Estimated by a model fitted to DFT

Formula	Method	Remark	Result
ScPt3 (110) [Pm-3m]/Ge (110) [Fd-3m] junction	surrogate r2SCAN+rVV10	this method failed a lab check: work of separation	ideal work of separation (W_sep) 3.44 J m-2
Fd-3m ScNi2(111) on P6/mmm VB2(10-12)	surrogate r2SCAN+rVV10	-	ideal work of separation (W_sep) 4.43 J m-2
P4/mmm TiAl(101) on P-3m1 MgBe2N2(0001)	surrogate r2SCAN+rVV10	this method failed a lab check: work of separation	ideal work of separation (W_sep) 2.09 J m-2
ZrC (100) [Fm-3m]/GaAs (110) [F-43m] junction	surrogate r2SCAN+rVV10	this method failed a lab check: work of separation	ideal work of separation (W_sep) 1.3 J m-2
BaMg2As2 (0001) [P-3m1]/K2O (111) [Fm-3m] junction	surrogate r2SCAN+rVV10	-	ideal work of separation (W_sep) 1.43 J m-2
YPd3 (100) [Pm-3m]/NiSi (011) [Pnma] junction	surrogate r2SCAN+rVV10	-	ideal work of separation (W_sep) 3.63 J m-2
BaSb2O6 (10-12) [P-31m]/YTaO4 (001) [P2/c] junction	surrogate r2SCAN+rVV10	-	ideal work of separation (W_sep) 1.47 J m-2
Gd2BiO2 (101) [I4/mmm]/MoP (10-10) [P-6m2] junction	surrogate r2SCAN+rVV10	-	ideal work of separation (W_sep) 1.31 J m-2
NbAu2 (11-20) [P6/mmm]/Sr2Ru3O10 (10-1) [C2/m] junction	surrogate r2SCAN+rVV10	-	ideal work of separation (W_sep) 2.86 J m-2
Fm-3m ScSb(100) on P63/mmc NbSe2(0001)	surrogate r2SCAN+rVV10	-	ideal work of separation (W_sep) 0.57 J m-2
Fm-3m PbS(100) on P-4m2 AlInAs2(001) [zincblende (100)]	surrogate r2SCAN+rVV10	-	ideal work of separation (W_sep) 0.75 J m-2
Y2C3 (100) [I-43d]/HoS (100) [Fm-3m] junction	surrogate r2SCAN+rVV10	-	ideal work of separation (W_sep) 1.31 J m-2
HfN (001)/Al (111) interface	surrogate r2SCAN+rVV10	this method has passed no lab check, and failed one on pairs that react	separation work 2.06 J m-2
MgB2 (0001) [P6/mmm]/YVO4 (100) [I41/amd] junction	surrogate r2SCAN+rVV10	this method failed a lab check: work of separation	ideal work of separation (W_sep) 0.89 J m-2
R-3m Ti8C5(01-12) on Fm-3m TiN(100)	surrogate r2SCAN+rVV10	-	ideal work of separation (W_sep) 4.27 J m-2
P-6m2 WC(10-11) on Fm-3m MgO(100)	surrogate r2SCAN+rVV10	this method failed a lab check: work of separation	ideal work of separation (W_sep) 0.95 J m-2
YFeO3 (100) [Pnma]/Y2O3 (110) [Ia-3] junction	surrogate r2SCAN+rVV10	-	ideal work of separation (W_sep) 1.81 J m-2
AlN (11-20) [P63mc]/IrF3 (01-12) [R-3c] junction	surrogate r2SCAN+rVV10	-	ideal work of separation (W_sep) 2.44 J m-2
VN (100) [Fm-3m]/DyH2 (110) [Fm-3m] junction	surrogate r2SCAN+rVV10	-	ideal work of separation (W_sep) 1.72 J m-2
Fm-3m Co(100) on P63/mmc Pt2Si3(10-10)	surrogate r2SCAN+rVV10	-	ideal work of separation (W_sep) 3.44 J m-2
Y2C (0001) [R-3m]/NdN (100) [Fm-3m] junction	surrogate r2SCAN+rVV10	this method failed a lab check: work of separation	ideal work of separation (W_sep) 1.44 J m-2
Ta (110) [Im-3m]/TiSi (001) [Pnma] junction	surrogate r2SCAN+rVV10	-	ideal work of separation (W_sep) 3.96 J m-2
Ti3AlC2 (0001) [P63/mmc]/LuPd (111) [Pm-3m] junction	surrogate r2SCAN+rVV10	-	ideal work of separation (W_sep) 3.21 J m-2
CaAg (010) [Cmcm]/LaBr3 (10-10) [P63/m] junction	surrogate r2SCAN+rVV10	this method failed a lab check: work of separation	ideal work of separation (W_sep) 0.59 J m-2